Values estimated by a neural network for possibly hypothetical materials.

| Compound | Symmetry | Functional | Optical birefringence at 589 nm |
|---|---|---|---|
| Cs7Ni4F15 | P2_1/c | ML-r2SCAN+U shifted to the HSE06 gap | 0.0039 |
| FrMnCl3 | P4/mbm | ML-r2SCAN+U shifted to the HSE06 gap | 0.0048 |
| Mo(AsF6)2 | P-1 | ML-r2SCAN+rVV10 shifted to the HSE06 gap | 0.055 |
| HeCs4Zn2Sb2 | Cmcm | ML-r2SCAN+rVV10 shifted to the HSE06 gap | 1.03 |
| AgMnAlF6 | P-31c | ML-r2SCAN shifted to the HSE06 gap | 0.0082 |
| Cs2InAu3Cl6 | P4/mmm | ML-r2SCAN+rVV10 shifted to the HSE06 gap | 0.150 |
| Rb2PaF7 | C2/c | ML-r2SCAN shifted to the HSE06 gap | 0.036 |
| CuAuF5 | P4/mcc | ML-r2SCAN+U shifted to the HSE06 gap | 0.241 |
| K10La6Sc9Ag5Se30 | C2/m | ML-r2SCAN shifted to the HSE06 gap | 0.198 |
| K2Rb2TiTeSe2S4 | R32 | ML-r2SCAN+rVV10 shifted to the HSE06 gap | 0.51 |
| C14F32I4P2Te2 | P-1 | ML-r2SCAN+rVV10 shifted to the HSE06 gap | 0.70 |
| Rb5PS4Cl2 | Amm2 | ML-r2SCAN+rVV10 shifted to the HSE06 gap | 0.0132 |
| KCsAmTaO5 | P4/nmm | ML-r2SCAN shifted to the HSE06 gap | 0.031 |
| Ag2BaO2(TeO4) | C2/m | ML-r2SCAN+U shifted to the HSE06 gap | 1.30 |
| NaLuAs2Se7 | C2 | ML-r2SCAN shifted to the HSE06 gap | 0.40 |
| RbBa3Na2Bi3 | Cc | ML-r2SCAN+rVV10 shifted to the HSE06 gap | 0.236 |
| FrTlCl2 | R-3m | ML-r2SCAN+rVV10 shifted to the HSE06 gap | 0.0143 |
| Ba2HgMo2F14 | P1 | ML-r2SCAN+U shifted to the HSE06 gap | 0.088 |
| MgBiAlO4 | P2 | ML-r2SCAN+U shifted to the HSE06 gap | 0.102 |
| Cs2HgPdCl6 | I4/mmm | ML-r2SCAN+rVV10 shifted to the HSE06 gap | 0.72 |
| Sr2SeBr2 | P-3m1 | ML-r2SCAN+rVV10 shifted to the HSE06 gap | 0.028 |
| K2YLaTe4 | P2/m | ML-r2SCAN+rVV10 shifted to the HSE06 gap | 0.27 |
| Cu2SrCdBr6 | R3 | ML-r2SCAN shifted to the HSE06 gap+SOC | 0.045 |
| C4H5ZnClN2O3 | P2_1/c | ML-r2SCAN+rVV10 shifted to the HSE06 gap | 0.205 |
| K3MnH5 | I4/mcm | ML-r2SCAN shifted to the HSE06 gap | 0.0143 |
| RbAlW2O8 (rubidium aluminium tungstate) | P-3m1 | ML-r2SCAN shifted to the HSE06 gap | 0.035 |
| CsRbZnBr4 | P2_1/m | ML-r2SCAN shifted to the HSE06 gap+SOC | 0.0180 |
| BaSnP2O7 | P-1 | ML-r2SCAN shifted to the HSE06 gap | 0.057 |
| Ba3MgTiWO9 | P63mc | ML-r2SCAN shifted to the HSE06 gap | 0.028 |
| TlZrO2F | P21/m | ML-r2SCAN+rVV10 shifted to the HSE06 gap | 0.146 |
| Cs2TcHO5 | I4mm | ML-r2SCAN+rVV10 shifted to the HSE06 gap | 0.066 |
| Na6Ge2Mo3Se9S5 | P-4m2 | ML-r2SCAN+rVV10 shifted to the HSE06 gap | 0.246 |